Estimated by a model fitted to DFT

surrogate r2SCAN+rVV10 run on I4̄ InPS₄(100)/R3̄m B₆O(101̄1) junction finished: work of separation = 2.08 J/m²
surrogate r2SCAN+rVV10 run on P63/mmc Zr2InN(0001) on P4/mmm MnPt(110) finished: work of separation = 4.11 J/m²